Estimates, from a fitted model

# ML-estimated stiffness coefficient C44 [GPa]
TbB2Rh2C | 40
Nb0.88Mo0.12 (Im-3m) | 24
PdF | 28
Fe3Ag | 56
Ca2Zr7O16 | 100
Si(TeO4)2 | 70
K3SbO4 | 18
GaPd2Rh | 100